Estimates for ideal, clean interfaces

## R-3m LiPb(11-20) on a P-6m2 LiPd(10-11) substrate
surrogate r2SCAN+rVV10 results
work of separation: 1.59 J/m2

## Pm-3m TbMg(100) on a P63/mmc La(0001) substrate
surrogate r2SCAN+rVV10 results
work of separation: 1.79 J/m2

## P4/mmm NbRu(111) on a Pm-3m TiRu(100) substrate
surrogate r2SCAN+rVV10 results
work of separation: 4.84 J/m2

## R-3m Bi(01-12) on an I-42d CuGaSe2(110) substrate
surrogate r2SCAN+rVV10 results
remark: this method failed a lab check: work of separation
work of separation: 0.49 J/m2

## Fm-3m HfC(100) on a F-43m BAs(111)A substrate
surrogate r2SCAN+rVV10 results
remark: this method failed a lab check: work of separation
work of separation: 2.2 J/m2

## CaTiO3(001) (orthorhombic perovskite type) covered by Sn(100)
surrogate r2SCAN+rVV10 results
remark: this method failed a lab check: a work of adhesion's change between two substrates
work of separation: 0.55 J/m2

## P4/mbm Nb3B2(111) on Pnma PtGe(101)
surrogate r2SCAN+rVV10 results
work of separation: 3.81 J/m2

## Im-3m Na(111) on a P63/mmc GaSe(0001) substrate
surrogate r2SCAN+rVV10 results
remark: this method failed a lab check: work of separation
work of separation: 0.45 J/m2

## Pm-3n Nb3Pt(110) on C2/m TaSb2(001)
surrogate r2SCAN+rVV10 results
work of separation: 3.8 J/m2

## I4/mcm CuAl2(110) on P63/mmc Zr(10-11)
surrogate r2SCAN+rVV10 results
work of separation: 3.41 J/m2

## N-terminated Ta2N(−12−11) (ε-Fe2N type) covered by Tl(0001)
surrogate r2SCAN+rVV10 results
remark: this method has passed no lab check, and failed one on pairs that react
work of separation: 1.37 J/m2

## Pnma BaCO3(101) on a P42/nmc ZrO2(001) substrate
surrogate r2SCAN+rVV10 results
work of separation: 0.81 J/m2